compound; method; interface energy E_int [J m-2]
HfW2/CdTe(110) interface; ML-r²SCAN; 1.13
Hf2Pd on CdZnTe2(110); ML-r²SCAN; 0.50
In/BAs(001) interface; ML-r²SCAN; 0.31
YGa6 on AlSb(110); ML-r²SCAN; 0.23
YAg on c-BN(001); ML-r²SCAN; 2.02
V3Si on CdZnTe2(001); ML-r²SCAN; 1.17
Ta2Co/Ga2AsP(001) interface; ML-r²SCAN; 0.71
RhSn2 on InGaP2(001); ML-r²SCAN; 0.84
TaS2/GaAs(110) interface; ML-r²SCAN; 0.54
YNi5/β-Ga2O3(-201) interface; ML-r²SCAN; -1.28
ZrMo2 on Si(110), with segregated Pt; ML-r²SCAN; -0.48
PdTe/SiGe(001) interface; ML-r²SCAN; 0.46
YRh5/BAs(001) interface; ML-r²SCAN; -0.38
Cr3Ga on InAlAs2(001); ML-r²SCAN; 1.57
IrGe/InAs(110) interface; ML-r²SCAN; 0.87
Hf/c-BN(110) interface; ML-r²SCAN; 1.33
Os/AlN(000-1) interface; ML-r²SCAN; 3.48
Lu3Si5/InGaP2(001) interface; ML-r²SCAN; -0.12
RuB2/InAlAs2(001) interface; ML-r²SCAN; 1.53
Nb3Sn/Si(111) interface, with segregated Ga; ML-r²SCAN; 0.26
VP4 on InP(001); ML-r²SCAN; 1.06
Pd3Sn/BAs(001) interface; ML-r²SCAN; 0.68
HfSn/In2AsP(110) interface; ML-r²SCAN; 0.11
TiAl3/4H-SiC(000-1) interface; ML-r²SCAN; 1.61